These calculated values have been blurred a little, so none is exact.

For Si on La's site next to a vacancy of La in hexagonal La2O3 (P-3m1) (remark: the host may rearrange around Si_La–v_La(-4); Si_La–v_La(-4) may not be converged; Si_La–v_La can rearrange into a lower defect), the E(4−/2−) - E$_{VBM}$ at the approximate DFT (r2SCAN) level of theory is 4.07 eV.
For an interfacial N_Ge or N_Si defect in the Si$_{0.75}$Ge$_{0.25}$/Si(110) heterostructure (2D concentration of 1.19×10¹⁴ atoms per cm²) (remark: another sort of site lies lower; the alloy is an ordered stand-in), the energy of the Ge-site substitutional defect in the first atomic layer on the Si$_{0.75}$Ge$_{0.25}$ side, relative to the primary interface site expected from approximate DFT (r2SCAN) is 0.00 eV.
According to approximate r²SCAN+rVV10 with HSE06 band edges, the p-type Schottky barrier height for P42/n Nb3Si(100) on Fm-3m SnTe(100) (remark: this method failed a lab check: a barrier's change between two metals on one substrate) equals 0.07 eV.
With approximate DFT (r2SCAN), the upper limit of the migration energy for three-dimensional diffusion for migration of the indium interstitial in wurtzite BeO (q=+3) (remark: In r2SCAN a form with the displaced host atom further from the guest, or the host further rearranged, lies up to 0.2 eV below the lowest compact form) is 2.6 eV.
Evaluating the segregation energy per point defect for a Σ3 twist (110) grain boundary in Mo with S for its roomy atom and S for its tight atom with approximate DFT (r2SCAN) gives -1.37 eV.
What does approximate r²SCAN+rVV10 with HSE06 band edges give for the conduction band lineup (WTe$_2$ measured from PtTe$_2$) of 1L-WTe$_2$/1L-PtTe$_2$? 0.56 eV.
We report the approximate r²SCAN+rVV10 with HSE06 band edges valence band lineup (BaAu$_2$O$_4$ measured from ZnS) for tetragonal BaAu$_2$O$_4$(112)/cubic ZnS(110) as -0.26 eV.
The approximate PBE0 number for the binding energy E$_b$ (> 0 is attractive) for V$_{O}$[0] + H$_{i}$[−] ⇌ (V$_{O}$-H$_{i}$)[−] of a vacancy of O next to interstitial H in HfSiO4 (I41/amd) is about 0.55 eV.
Method: approximate hybrid DFT (HSE06); property: maximum saddle-point energy of jumps in which the solute moves; structure: diffusion of hafnium-site silicon via hafnium vacancies in polar orthorhombic HfO$_2$ (q=-4); value: about 2.5 eV.
If you need the conduction band lineup (YOI measured from WSi$_2$N$_4$) for 1L-YOI/1L-WSi$_2$N$_4$, approximate r²SCAN+rVV10 with HSE06 band edges gives 0.30 eV.
Note on Be_Al or Be_Ga at the Al$_{0.5}$Ga$_{0.5}$As/GaAs(001) interface (2D concentration of 1.56×10¹⁴ atoms per cm²): solute energy within Al$_{0.5}$Ga$_{0.5}$As referenced to that within GaAs with approximate DFT (r2SCAN) is 0.01 eV.
Based on approximate DFT (r2SCAN), the lowest calculated energy vs. the NN pair (charge +2, separation 2.99 Å) for Be on B's site next to a vacancy of N in BN (F-43m) is estimated at 0.35 eV.
Estimated upper limit of the migration energy for three-dimensional diffusion for migration of the ruthenium interstitial in wurtzite BeO (q=+1, unpaired electrons: 1) (approximate DFT (r2SCAN)): 1.67 eV.
In this work, the binding energy E$_b$ (> 0 is attractive) for Fe$_{Ga}$[−] + In$_{Ga}$[0] ⇌ (Fe$_{Ga}$-In$_{Ga}$)[−] for an indium-on-gallium substitution next to an iron-on-gallium substitution (InGa–FeGa) in beta-Ga$_2$O$_3$ at the approximate DFT (r2SCAN) level is -0.06 eV.
